Approximate values from a learned model for real and hypothetical materials (not simulated directly):

Lu<sub>3</sub>Si<sub>5</sub>/diamond (001) interface | ML-r2SCAN with HSE06 band edges (remark: this method failed a lab check) | Φ<sub>Bn</sub> 4.4 eV
Zr<sub>5</sub>Pb<sub>3</sub>/c-BN (110) interface | ML-r2SCAN with HSE06 band edges (remark: this method failed a lab check) | Φ<sub>Bn</sub> 2.9 eV
AuGa<sub>2</sub>/4H-SiC (000-1) interface | ML-r2SCAN with HSE06 band edges (remark: this method failed a lab check) | Φ<sub>Bn</sub> 2.3 eV
PtAl<sub>2</sub>/Ge (110) interface | ML-r2SCAN with HSE06 band edges (remark: this method failed a lab check) | Φ<sub>Bn</sub> 0.6 eV
HfZn<sub>2</sub>/ZnO (10-10) interface | ML-r2SCAN with HSE06 band edges (remark: this method failed a lab check) | Φ<sub>Bn</sub> -0.4 eV
HfNi2Si2 on β-Ga2O3(100) | ML-r2SCAN with HSE06 band edges (remark: this method failed a lab check) | Φ<sub>Bn</sub> 0.1 eV
NbB<sub>2</sub>/CdTe (001) interface | ML-r2SCAN with HSE06 band edges (remark: this method failed a lab check) | Φ<sub>Bn</sub> 0.4 eV
HfSn/CdSe (0001) interface | ML-r2SCAN with HSE06 band edges (remark: this method failed a lab check) | Φ<sub>Bn</sub> -0.5 eV
Sc3RuC4 on SiGe(110) | ML-r2SCAN with HSE06 band edges (remark: this method failed a lab check) | Φ<sub>Bn</sub> 0.6 eV
MoAl<sub>5</sub>/SiGe (110) interface | ML-r2SCAN with HSE06 band edges (remark: this method failed a lab check) | Φ<sub>Bn</sub> 0.7 eV
Dy/c-BN (001) interface | ML-r2SCAN with HSE06 band edges (remark: this method failed a lab check; 4f levels left out) | Φ<sub>Bn</sub> 3.5 eV
YPd<sub>3</sub>/InAlAs<sub>2</sub> (001) interface | ML-r2SCAN with HSE06 band edges (remark: this method failed a lab check) | Φ<sub>Bn</sub> 0.5 eV
PdSi/4H-SiC (000-1) interface | ML-r2SCAN with HSE06 band edges (remark: this method failed a lab check) | Φ<sub>Bn</sub> 1.7 eV
Ta5Si3 on β-Ga2O3(001) | ML-r2SCAN with HSE06 band edges (remark: this method failed a lab check) | Φ<sub>Bn</sub> 0.3 eV
CuAl/diamond (001) interface | ML-r2SCAN with HSE06 band edges (remark: this method failed a lab check) | Φ<sub>Bn</sub> 4.6 eV
YS on AlGaN2(000-1) | ML-r2SCAN with HSE06 band edges (remark: this method failed a lab check) | Φ<sub>Bn</sub> 1.4 eV